Properties predicted by machine learning (not calculations)

ML-r2SCAN+U predicts that NaLaNiO₃ (P1̄, triclinic) has a separation between the lowest conduction band and the next one of the same spin of 0.06 eV.
ML-r2SCAN+U predicts that K₄InCr₃O₈ (Cc, monoclinic) has a separation between the lowest conduction band and the next one of the same spin of 0.16 eV.
ML-r2SCAN+rVV10 predicts that C₄H₂Sr₂NiO₅S (P2₁, monoclinic) has a separation between the lowest conduction band and the next one of the same spin of 0.01 eV.
ML-r2SCAN+U predicts that Tl₂CuAuO₂ (F222, orthorhombic) has a separation between the lowest conduction band and the next one of the same spin of 0.37 eV.
ML-r2SCAN meta-GGA gives Sc₆MnAs₂S₁₄ (P3, trigonal) a separation between the lowest conduction band and the next one of the same spin of 0.08 eV.
ML-r2SCAN+U predicts that NaFeVO₄ (Pnma, orthorhombic) has a separation between the lowest conduction band and the next one of the same spin of 0.00 eV.
ML-r2SCAN meta-GGA predicts that Gd(SeO₃)Br (Pnma, orthorhombic) has a separation between the lowest conduction band and the next one of the same spin of 0.00 eV.
ML-r2SCAN+U predicts that MnCrMo₂O₈ (P3̄m1, trigonal) has a separation between the lowest conduction band and the next one of the same spin of 0.02 eV.